Estimates, from a fitted model

For each compound: ML-estimated energy gap [eV]; ML-estimated static dielectric constant
Zr₃Tb₂K₂O₁₀: 4.86 30.0
TiLi₂SO₆: 3.80 12.0
SnP₂Se₇: 1.64 12.5
MnTm₄S₈: 2.04 15.2
BaSi0.94Zn0.06N2: 3.82 14.9
ZrSe₀.₆S₁.₄: 1.51 30.7
Mn₂Yb₃Rb₃Se₈: 1.56 11.4
Sn₀.₆₅Al₀.₃₅O₂: 4.28 11.5
ZrK₈Se₅ICl: 2.76 7.6
Cu₂K₆O₅: 1.27 8.4
Cr3O3(VO4) (R3m): 2.31 9.5
Cs₀.₀₆K₀.₉₄Ti₂Br₇: 2.12 6.7
Na₆Ba₄P₂I₆O₂₇: 4.20 8.7
Gd₄TiS₄O₄: 1.11 28.1
cubic AlNaS₂ (Fm3̄m, no. 225): 4.35 9.3
Fe₃AlLi₃P₄: 0.33 19.8
CaCr₀.₇Fe₀.₃O₃: 0.94 19.6
Ti₀.₉₈Sb₀.₀₂O₂: 3.22 60
GaN0.81As0.19: 2.01 11.2
BaCu2Ge0.16Sn0.84Se4: 1.61 12.2
Ca2TmSbO6: 4.17 16.3
PtBaCl₄: 2.60 6.3
tetragonal Cu₂FeRb₂S₄ (P4₂/mcm, no. 132): 1.07 10.0
BiInBa₂Te₅: 1.18 24.5